These calculated values have been blurred a little, so none is exact

The silicon-zirconium pair (Si(Sc)–Zr(Sc)) in C-type scandium sesquioxide was studied in approximate HSE06, where its Eb ((Si(Sc)–Zr(Sc))× formed from Si(Sc)′ + Zr(Sc)•, > 0 is attractive) equals 0.41 eV.
Zn on Si's site next to interstitial O in diamond cubic Si in Fd-3m was studied in approximate HSE06, where its Eb ((Zn(Si)–O(i))′ formed from Zn(Si)′ + O(i)×, > 0 is attractive) equals -0.25 eV.
Within approximate HSE06, the arsenic-hydrogen pair (As(Te)–H(i)) in cadmium(II) telluride is found to have an Eb ((As(Te)–H(i))× formed from As(Te)′ + H(i)•, > 0 is attractive) of 1.31 eV.
The boron-phosphorus pair (B(Si)–P(Si)) in 4H-carborundum was studied in approximate HSE06, where its Eb (neutral defects, > 0 is attractive) equals 3.19 eV.